Estimates, from a fitted model

# ML-estimated forbidden gap [electron volts]; ML-estimated bulk modulus K [GPa]; ML-estimated Young modulus [GPa]
Zn$_{2}$GeSe$_{4}$ (Pnma): 2.0 44.7 62
BaZrS0.65Se2.35: 1.4 60 72
V$_{2.263}$Cr$_{0.328}$Ti$_{0.3256}$La$_{0.0814}$O$_{5}$: 0.66 175 193
Ag$_{0.1}$Na$_{1.9}$MnGe$_{2}$Se$_{6}$: 1.9 25.6 29.3
RbPrCdS3: 3.0 31.1 44.1
CuAl$_{0.1}$Ga$_{0.9}$O$_{2}$: 2.6 187 166
Co0.9Ga0.1O: 2.8 183 180
Li$_{0.56}$Te$_{6.44}$Sc$_{4}$: 0.62 42.4 60
NaNdV$_{0.8}$P$_{3.2}$O$_{12}$: 2.9 70 91
Zn$_{0.34}$Mg$_{0.66}$Ga$_{2}$O$_{4}$ (Fd$\bar{3}$m): 5.0 191 236
Cs$_{2}$HgSi$_{3}$Te$_{8}$: 1.4 15.3 21.1
K$_{2}$Zn$_{0.9}$Fe$_{0.1}$Te$_{2}$: 2.2 19.1 23.2
Al$_{0.9}$Ga$_{0.1}$As: 2.2 74 105
KAuBr$_{4}$O$_{12}$ (P2$_{1}$/c): 2.7 20.0 28.4
KEuNb$_{2}$S$_{10}$: 1.4 28.9 34.8
Zn$_{0.2}$Cd$_{0.8}$GeP$_{2}$: 1.8 78 101
GeNCl: 4.2 32.5 59
Mo(NbO$_{4}$)Cl: 1.7 51 91
Mn0.6Zn0.4SiN2: 3.7 196 248
Tm$_{0.3}$Lu$_{0.7}$VO$_{4}$ (I4$_{1}$/amd): 3.7 141 145
SrMn$_{3}$MoO$_{6}$: 1.6 119 139
Zn0.99Cd0.01S: 3.6 76 87
MnTlAs$_{2.94}$P$_{0.06}$S$_{6}$: 1.8 22.1 30.7
ZnBi2S4: 1.4 36.8 49.6
CsNb$_{3}$O$_{8}$: 3.6 81 118
KAg$_{5}$(PS$_{4}$)$_{2}$: 2.6 40.9 35.1
CdSe$_{0.87}$S$_{0.13}$: 1.7 54 44.2
Cs$_{3}$Bi$_{1.6}$Cr$_{0.4}$Br$_{9}$: 2.2 12.9 17.6
Sr$_{2}$ZnS$_{2}$Ni$_{2}$Te$_{2}$ (I4/mmm): 0.72 55 64
VCe(SeO$_{4}$)$_{2}$ (P2$_{1}$/c): 2.5 52 81
ScBiS$_{3}$: 1.2 48.3 61
Cs$_{4}$Bi$_{0.96}$Sb$_{0.04}$As$_{3}$Se$_{7}$: 1.1 16.3 21.6